Estimates for ideal, clean interfaces

{"formula": "cubic CoAl(110) on cubic Cu3NbSe4(110)", "xc": "surrogate r2SCAN+rVV10", "remark": "this method failed a lab check: work of separation", "work of separation (WoS) [J m-2]": 1.38}
{"formula": "P213 RhSi(110) on P42/mnm CoGa3(100)", "xc": "surrogate r2SCAN+rVV10", "work of separation (WoS) [J m-2]": 2.42}
{"formula": "monoclinic Pd5B2(100) on tetragonal Ti3Ge(101)", "xc": "surrogate r2SCAN+rVV10", "work of separation (WoS) [J m-2]": 3.78}
{"formula": "fcc Cu(110) on orthorhombic Cu2SnTe3(101)", "xc": "surrogate r2SCAN+rVV10", "work of separation (WoS) [J m-2]": 1.89}
{"formula": "Pbam Bi2Al4O9(010) on P-3m1 Sm2O2Se(01-11)", "xc": "surrogate r2SCAN+rVV10", "work of separation (WoS) [J m-2]": 0.41}
{"formula": "P6/mmm NbB2(10-11) on P63/mmc Ti2AlC(0001)", "xc": "surrogate r2SCAN+rVV10", "work of separation (WoS) [J m-2]": 4.46}
{"formula": "fcc Ac(111) on hexagonal Dy(0001)", "xc": "surrogate r2SCAN+rVV10", "work of separation (WoS) [J m-2]": 1.66}
{"formula": "cubic TiC(100) on hexagonal Be(0001)", "xc": "surrogate r2SCAN+rVV10", "work of separation (WoS) [J m-2]": 2.54}
{"formula": "hexagonal Ta2GaC(0001) on 6H SiC(0001)B", "xc": "surrogate r2SCAN+rVV10", "remark": "this method failed a lab check: work of separation", "work of separation (WoS) [J m-2]": 5.51}
{"formula": "cubic TiC(100) on hexagonal AlN(10-10)", "xc": "surrogate r2SCAN+rVV10", "remark": "this method failed a lab check: work of separation", "work of separation (WoS) [J m-2]": 1.55}
{"formula": "orthorhombic BaPdS2(110) on cubic AlAs(110)", "xc": "surrogate r2SCAN+rVV10", "work of separation (WoS) [J m-2]": 0.57}
{"formula": "FeB-type ZrGe(001) on tetragonal Nb5Ge3(110)", "xc": "surrogate r2SCAN+rVV10", "work of separation (WoS) [J m-2]": 3.1}
{"formula": "Fd-3m HfMo2(110) on Fm-3m ThO2(110)", "xc": "surrogate r2SCAN+rVV10", "remark": "this method failed a lab check: work of separation", "work of separation (WoS) [J m-2]": 2.12}
{"formula": "α-MoB(001) on trigonal SnS2(0001)", "xc": "surrogate r2SCAN+rVV10", "remark": "this method failed a lab check: work of separation", "work of separation (WoS) [J m-2]": 1.61}
{"formula": "cubic BeS(110) on orthorhombic CaSO4(001)", "xc": "surrogate r2SCAN+rVV10", "work of separation (WoS) [J m-2]": 0.29}
{"formula": "Fm-3m ScSe(100) on F-43m CuI(110)", "xc": "surrogate r2SCAN+rVV10", "remark": "this method failed a lab check: work of separation", "work of separation (WoS) [J m-2]": 0.3}
{"formula": "hexagonal Pd2Si(11-21) on rhombohedral KLaTe2(01-12)", "xc": "surrogate r2SCAN+rVV10", "remark": "this method failed a lab check: work of separation", "work of separation (WoS) [J m-2]": 0.93}
{"formula": "Sr(001) on BaWO4(101)", "xc": "surrogate r2SCAN+rVV10", "remark": "this method failed a lab check: a work of adhesion's change between two substrates", "interfacial cleavage energy [J m-2]": 0.66}
{"formula": "hexagonal WB2(0001) on cubic HfB12(100)", "xc": "surrogate r2SCAN+rVV10", "work of separation (WoS) [J m-2]": 5.82}
{"formula": "I4/mmm Hf3Te2(001) on Pnma Pd3B(001)", "xc": "surrogate r2SCAN+rVV10", "work of separation (WoS) [J m-2]": 1.04}
{"formula": "Li(110) on AlF3(01−12)", "xc": "surrogate r2SCAN+rVV10", "remark": "this method failed a lab check: a work of adhesion's change between two substrates", "interfacial cleavage energy [J m-2]": 1.16}
{"formula": "trigonal Ta2C(10-10) on hexagonal CdSe(10-10)", "xc": "surrogate r2SCAN+rVV10", "remark": "this method failed a lab check: work of separation", "work of separation (WoS) [J m-2]": 2.17}
{"formula": "orthorhombic NbB(010) on cubic NiMnSb(100)", "xc": "surrogate r2SCAN+rVV10", "work of separation (WoS) [J m-2]": 4.08}
{"formula": "Fm-3m Pt(111) on P63/m Nb3S4(10-10)", "xc": "surrogate r2SCAN+rVV10", "work of separation (WoS) [J m-2]": 2.34}